Task: estimate the ML-r2SCAN+U result for Cu2MnO3 [Pmmn, no. 59] (at 300 kelvin).
Answer: lattice thermal diffusivity 4.1 mm²/s

Q: What does ML-r2SCAN give for MgSc2S4 [Fd-3m] (at 300 K)?
A: The lattice thermal diffusivity is 6.1 mm²/s.

Task: estimate the ML-r2SCAN result for CaRh2SnO6 [R3] (at 300 K).
Answer: lattice thermal diffusivity 6.5 mm²/s

Task: estimate the ML-r2SCAN result for BaZnPF [P4/nmm, no. 129] (at 300 kelvin).
Answer: lattice thermal diffusivity 2.66 mm²/s